SrZn₂H₈ (space group Cmmm, No. 65) was studied in ML-HSE06 hybrid DFT, where its predicted E_gap equals 3.25 eV.
Ba₃Cu₂Sb₄ (space group C2/m, No. 12) was studied in ML-HSE06 hybrid DFT, where its predicted E_gap equals 0.00 eV.
Tl₂SrO₂ (space group P3̄m1, No. 164) was studied in ML-HSE06 hybrid DFT, where its predicted E_gap equals 2.16 eV.
Within ML-HSE06 hybrid DFT, Mn2BeNi3 (space group P21/m) is found to have a predicted E_gap of 0.00 eV.
CsKEr₄Ag₆Te₁₀ (space group Pmn2₁, No. 31) was studied in ML-HSE06 hybrid DFT (remark: 4f levels left out), where its predicted E_gap equals 1.49 eV.
Within ML-DD-RSH-CAM, Sr₂Ca₄B₆S₁₅ (space group Pmc2₁, No. 26) is found to have a predicted E_gap of 4.56 eV.
La8Ge5ON14 (space group P-1) was studied in ML-HSE06 hybrid DFT, where its predicted E_gap equals 3.43 eV.
Within ML-HSE06 hybrid DFT, Ba₂Pd₆PtSi (space group R3̄m, No. 166) is found to have a predicted E_gap of 0.00 eV.
Within ML-HSE06 hybrid DFT, K₂EuO₃ (space group C2/m, No. 12) is found to have a predicted E_gap of 0.47 eV.
Rb₄GeSiS₆ (space group Cm, No. 8) was studied in ML-DD-r2SCANH with spin-orbit coupling, where its predicted E_gap equals 4.93 eV.
Within ML-HSE06 hybrid DFT, HgBeS₂ (space group P3m1, No. 156) is found to have a predicted E_gap of 1.88 eV.
Cs₂PbUO₆ (space group P4, No. 75) was studied in ML-HSE06 hybrid DFT, where its predicted E_gap equals 2.77 eV.
Within ML-HSE06 hybrid DFT, Au₃VSe₄ (space group P4̄3m, No. 215) is found to have a predicted E_gap of 1.25 eV.
Within ML-HSE06 hybrid DFT, Cs2MgGe2O6 (space group C2/m) is found to have a predicted E_gap of 5.16 eV.
Within ML-HSE06 hybrid DFT, CsRb₂V₃Pb₃O₁₂ (space group Pnma, No. 62) is found to have a predicted E_gap of 4.38 eV.
Na₂PaNpN₄ (space group P2/m, No. 10) was studied in an ML model of an optimally tuned hybrid, where its predicted E_gap equals 1.97 eV.
Within ML-HSE06 hybrid DFT, RbYI4 (space group P2/c) is found to have a predicted E_gap of 4.06 eV.
CuCrTeO6 (space group R-3m) was studied in ML-HSE06 hybrid DFT, where its predicted E_gap equals 0.17 eV.
Within ML-HSE06 hybrid DFT, Cs₆Au₃I₅Br₁₀ (space group P2₁/c, No. 14) is found to have a predicted E_gap of 1.87 eV.
Within ML-HSE06 hybrid DFT, Cs₂YGaRuBr₁₀ (space group P2₁/c, No. 14) is found to have a predicted E_gap of 2.81 eV.
Within ML-HSE06 hybrid DFT, Rb₃Ag₂InCl₉ (space group P3̄m1, No. 164) is found to have a predicted E_gap of 0.00 eV.
Nd₃AsTe₃ (space group I4₁32, No. 214) was studied in ML-HSE06 hybrid DFT (remark: 4f levels left out), where its predicted E_gap equals 0.60 eV.
Ba₁₅RuO₁₆ (space group P6₃/mmc, No. 194) was studied in ML-HSE06 hybrid DFT, where its predicted E_gap equals 2.44 eV.
Within ML-HSE06 hybrid DFT, Sm₄Ru₂O₇Se₃ (space group I4₁/amd, No. 141) (remark: 4f levels left out) is found to have a predicted E_gap of 0.73 eV.
Within ML-HSE06 hybrid DFT, Sr3PtBi3 (space group C2/m) is found to have a predicted E_gap of 0.00 eV.
Li₂Sr₄TiReO₆F₆ (space group I4/mmm, No. 139) was studied in ML-HSE06 hybrid DFT, where its predicted E_gap equals 1.93 eV.
Within ML-HSE06 hybrid DFT, ZnSiAgGeRh (space group P3̄, No. 147) is found to have a predicted E_gap of 0.00 eV.
Within ML-HSE06 hybrid DFT, Zn2ScO2N (space group Cmc21) is found to have a predicted E_gap of 3.21 eV.
Within ML-HSE06 hybrid DFT, Ag(SeO2)(AsF6) (space group Pc) is found to have a predicted E_gap of 4.20 eV.
Within ML-DD-RSH-CAM with spin-orbit coupling, SrSn3Se4 (space group Pm) is found to have a predicted E_gap of 0.77 eV.
CaGeAs (space group P21/c) was studied in ML-HSE06 hybrid DFT, where its predicted E_gap equals 0.08 eV.
Ba₂CaCd₃Te₆ (space group R3̄m, No. 166) was studied in ML-G0W0 with spin-orbit coupling, where its predicted E_gap equals 2.08 eV.